compound; symmetry; functional; result
Ir3V2O11; C2/c; ML-r²SCAN+U; mean atomic volume 11.4 Å3/atom
Sr3Sn3V2O12; I212121; ML-r²SCAN+U; E(lowest non-FM order) − E(FM) -3 meV per magnetic atom
LaSn9Te3As2S8; R-3m; ML-r²SCAN; optical dielectric constant (real part, 633 nm) 16.1
AgZn; Pmmn; ML-r²SCAN; imaginary relative permittivity (2nk) at 633 nm 9.4